Estimates, from a fitted model

Table. ML-estimated rigidity [GPa].
CaSbSe3: 17.9
GdMo2 intermetallic: 45.6
C2 Lu1 P2: 36.4
Ba3Bi2 intermetallic: 14.7
RbSrF3 (rubidium strontium fluoride): 21.8
Ca8 H1 O29 Pd9 Re1: 57
AlBO: 109
Ca0.1Ba1.9Sn intermetallic: 12.1
Fe0.36Pd0.64 intermetallic: 63
C8 Hf1 K5 N8: 6.6
TlPb2: 9.0
Ge5P4Se20: 11.1
ordered HfSn0.5Si0.5: 66
Hf0.99C0.967I0.01: 190
Cs2 Fe1 N6 O1 Rh5: 44.4
tetragonal Fe3Se (iron selenide) [I-4, No. 82]: 35.7
orthorhombic Au3 Ge1 [Cmcm, No. 63]: 20.4